These calculated values have been blurred a little, so none is exact

Within approximate HSE06, a vacancy left by a missing O atom as a nearest neighbour of the Mg-on-Al substitution in α-Al2O3 [R-3c] (remark: at or just beyond a band edge in HSE06) is found to have a transition level above valence band (-1/-3) of 8.37 eV.

Within approximate HSE06, one N atom in place of a host O atom as a nearest neighbour of a single Ga atom replacing Zr in monoclinic ZrO2 [P21/c] is found to have a +2/-2 thermodynamic level below the CBM of 3.08 eV.

A complex of Be on the In sublattice and the V_In defect at nearest-neighbour separation in zinc-blende InP was studied in approximate HSE06 (remark: Be_In–v_In can rearrange into a lower defect; v_In can rearrange into a lower defect), where its binding energy at E_F = the conduction band's bottom equals -1.16 eV.

Zr at a site normally held by Si directly beside one O atom in an interstitial position in quartz (SiO2) [P3221] was studied in approximate HSE06, where its pair binding energy at total charge -2 equals 0.96 eV.

Within approximate HSE06, the first-neighbour pair formed by the Ga_Al substitutional defect and the C_N substitutional defect in wurtzite AlN is found to have a charge-conserving binding energy for C_N(0) + Ga_Al(0) → C_N–Ga_Al(0) of 0.43 eV.

In in interstitial configuration [+3] in ZnS (zinc-blende) was studied in approximate r2SCAN (remark: In r2SCAN a form with the displaced host atom further from the guest, or the host further rearranged, lies up to 0.3 eV below the lowest compact form), where its long-range migration barrier (in all three dimensions) equals 1.43 eV.

The B_C-Mg_C pair in diamond was studied in approximate HSE06, where its binding energy (attraction positive) for B_C(-1) + Mg_C(+1) + h⁺ → B_C–Mg_C(+1) equals 2.94 eV.

Within approximate HSE06, Al on the Zn sublattice as a nearest neighbour of Hf substituting for In in InGaZnO4 [P2/m] (an ordered alloy) is found to have a binding energy evaluated at the conduction band's bottom of -0.31 eV.